According to ML-r2SCAN+rVV10 with HSE06 band edges, F on S's site in Ba8Pt3S5 [P4/mmm] (in the growth that favours it most) (remark: further charges may be stable) has a formation energy (EF = Eg/2) of 0.24 eV.
According to ML-r2SCAN with HSE06 band edges, a S vacancy in tetragonal Ag3 S4 Sb1 [I-42m] (at the chemical potential limit most favorable to the defect) (remark: further charges may be stable) has a formation energy (EF = Eg/2) of 0.69 eV.
At the ML-r2SCAN with HSE06 band edges level, Tb incorporated on the Pb sublattice in tetragonal lead(II) titanate [P4mm] (at the chemical potential limit most favorable to the defect) (remark: further charges may be stable) shows a formation energy (EF = Eg/2) of 0.21 eV.
At the ML model of the study of a defect (r2SCAN, against HSE06's band edges) level, a Na interstitial in orthorhombic disilicon dinitride oxide [Cmc21] (remark: further charges may be stable) shows a defect formation energy at mid-gap under the most favorable growth conditions of 0.43 eV.
At the ML-r2SCAN+rVV10 with HSE06 band edges level, F incorporated on the Se sublattice in monoclinic Cd2 Hg1 Se3 [Cc] (at the chemical potential limit most favorable to the defect) (remark: further charges may be stable) shows a formation energy (EF = Eg/2) of 0.72 eV.
At the ML-r2SCAN+rVV10 with HSE06 band edges level, a Sr vacancy in tetragonal Au2 Sr1 Te2 [I41/amd] (at the chemical potential limit most favorable to the defect) (remark: further charges may be stable) shows a formation energy (EF = Eg/2) of 0.50 eV.
According to an ML model of the study of a defect (r2SCAN, against HSE06's band edges), a H interstitial in monoclinic Cu2 O4 Zr1 [P2] (remark: further charges may be stable) has a defect formation energy at mid-gap under the most favorable growth conditions of 0.57 eV.
According to an ML model of the study of a defect (r2SCAN, against HSE06's band edges), Au incorporated on the Zn sublattice in orthorhombic Be1 S4 Zn3 [Pmn21] (remark: further charges may be stable) has a defect formation energy at mid-gap under the most favorable growth conditions of 0.69 eV.
At the ML-r2SCAN+rVV10 with HSE06 band edges level, Cu on As's site in ZrBe8Sn7As16 [I-4] (in the growth that favours it most) (remark: further charges may be stable) shows a formation energy (EF = Eg/2) of 1.87 eV.
According to ML-r2SCAN+rVV10 with HSE06 band edges, Sn incorporated on the As sublattice in rhombohedral As1 B1 Si2 [R3m] (at the chemical potential limit most favorable to the defect) (remark: further charges may be stable) has a formation energy (EF = Eg/2) of 1.44 eV.
According to ML-r2SCAN with HSE06 band edges, Sb incorporated on the Pt sublattice in tetragonal Ba1 O5 Pt1 Sm2 [P4/mbm] (at the chemical potential limit most favorable to the defect) (remark: further charges may be stable) has a formation energy (EF = Eg/2) of 2.68 eV.
At the ML-r2SCAN with HSE06 band edges level, As incorporated on the Sb sublattice in cubic S6 Sb2 Si3 [I-43m] (at the chemical potential limit most favorable to the defect) (remark: further charges may be stable) shows a formation energy (EF = Eg/2) of -0.01 eV.
According to ML-r2SCAN+rVV10 with HSE06 band edges, Mg on Cu's site in Cu2ZnSiTe2Se2 [C2] (in the growth that favours it most) (remark: further charges may be stable) has a formation energy (EF = Eg/2) of 1.10 eV.
At the ML-r2SCAN with HSE06 band edges level, K incorporated on the Ba sublattice in monoclinic Ba4 Ga2 O7 [P21/c] (at the chemical potential limit most favorable to the defect) (remark: further charges may be stable) shows a formation energy (EF = Eg/2) of -0.53 eV.
According to ML-r2SCAN+rVV10 with HSE06 band edges, a P vacancy in monoclinic As3 Mg2 P1 Si2 [C2] (at the chemical potential limit most favorable to the defect) (remark: further charges may be stable) has a formation energy (EF = Eg/2) of 2.68 eV.
At the ML model of the study of a defect (r2SCAN+rVV10, against HSE06's band edges) level, interstitial N in SnS [Cmcm] (remark: further charges may be stable) shows a defect formation energy at mid-gap under the most favorable growth conditions of 2.52 eV.
At the ML-r2SCAN with HSE06 band edges level, Zn on Zr's site in CaZrV2O8 [I-4m2] (in the growth that favours it most) (remark: further charges may be stable) shows a formation energy (EF = Eg/2) of 3.48 eV.
At the ML-r2SCAN+rVV10 with HSE06 band edges level, S on O's site in PO2 [Pnma] (in the growth that favours it most) (remark: further charges may be stable) shows a formation energy (EF = Eg/2) of 0.84 eV.
At the ML model of the study of a defect (r2SCAN, against HSE06's band edges) level, a H interstitial in triclinic bismuth orthotantalate [P-1] (remark: further charges may be stable) shows a defect formation energy at mid-gap under the most favorable growth conditions of 0.36 eV.
At the ML model of the study of a defect (r2SCAN, against HSE06's band edges) level, Te incorporated on the Zr sublattice in cubic zirconium tungstate [P213] (remark: further charges may be stable) shows a defect formation energy at mid-gap under the most favorable growth conditions of 0.72 eV.
According to ML-r2SCAN+rVV10 with HSE06 band edges, an As-on-Cd antisite in hexagonal As2 Cd1 Mg2 [P63mc] (at the chemical potential limit most favorable to the defect) (remark: further charges may be stable) has a formation energy (EF = Eg/2) of 1.54 eV.
According to ML-r2SCAN with HSE06 band edges, a Si vacancy in rhombohedral Au2 Sc2 Si1 Sn1 [R3m] (at the chemical potential limit most favorable to the defect) (remark: further charges may be stable) has a formation energy (EF = Eg/2) of 2.25 eV.
At the ML-r2SCAN with HSE06 band edges level, Mn incorporated on the In sublattice in rhombohedral diindium trisulfide [R-3c] (at the chemical potential limit most favorable to the defect) (remark: further charges may be stable) shows a formation energy (EF = Eg/2) of 0.44 eV.
According to an ML model of the study of a defect (r2SCAN, against HSE06's band edges), a S interstitial in tetragonal Co6 K4 Li9 Sb3 Se20 [I4/mmm] (remark: further charges may be stable) has a defect formation energy at mid-gap under the most favorable growth conditions of 1.24 eV.